Surrogate-model predictions

Calculations on Cu (110) (Fm-3m) covered by CoGa3 (100) (P42/mnm), coincidence cell 2 with ML-r²SCAN+rVV10 (remark: this method failed a lab check) yield a work of separation per unit area of 2.96 J/m2.
With ML-r²SCAN, we obtain for Co as a dilute alloying solute in hexagonal Ru (P63/mmc) a solution enthalpy referenced to the pure solute element of 0.57 eV.
Calculations on the (001) monoclinic Na6(PO4)2·H2O surface (C2/c) (from the bulk band edges) with ML-r²SCAN yield an ionization potential of 5.64 eV.
With ML-DD-RSH-CAM, we obtain for an Al-for-Ge substitution in orthorhombic BaGeO3 (P212121) (remark: further charges may be stable) a (−1/0) charge transition level above the VBM of 3.20 eV.
With ML-r²SCAN, we obtain for the (001) tetragonal RuPrSi surface (P4/nmm) a work function of 2.37 eV.
With ML-r²SCAN and HSE06, we obtain for orthorhombic PdCuSr3O6 (Cmmm) a static relative permittivity of 12.1.
With ML-r²SCAN, we obtain for amorphous SiO2/HfO2 with an oxide layer of 75% B and 25% In (remark: a learned potential made the glass; this method failed a lab check; the HfO2 is largely crystalline) a Vth change of -0.127 V.
Calculations on the (001) orthorhombic Ti3SiO8 surface (Immm) with an ML model of the study of adsorption in HSE06 (starting from r²SCAN's structures) yield a hydrogen adsorption energy calculated with the HSE06 hybrid functional of -0.29 eV.